Estimated by a model fitted to DFT

Compound  Theory  Remark  Work of separation [J m-2]
P63/mmc CuScO2(11-20) on Pm-3m SrTiO3(100)  ML-estimated r2SCAN+rVV10  -  1.57
film of Fm-3m PbS(100) on R-3c IrF3(10-11)  ML-estimated r2SCAN+rVV10  -  1.68
film of I4/mmm VNi3(001) on Fm-3m CdO(100)  ML-estimated r2SCAN+rVV10  this method failed a lab check: work of separation  3.69
film of P-6m2 LiPd(10-11) on C2/m CuAl(10-1)  ML-estimated r2SCAN+rVV10  -  2.69
film of Fddd TiSi2(001) on P4/mmm Ca3BN3(110)  ML-estimated r2SCAN+rVV10  this method failed a lab check: work of separation  2.01
film of F-43m AlSb(110) on F-43m CuI(110)  ML-estimated r2SCAN+rVV10  -  0.88
film of R-3m Sr3P2O8(0001) on Pn-3m SiC2N4(111)  ML-estimated r2SCAN+rVV10  -  1.18
film of Pnma Ir3Si4(100) on P4_2/nmc HfO2(001)  ML-estimated r2SCAN+rVV10  this method failed a lab check: work of separation  1.62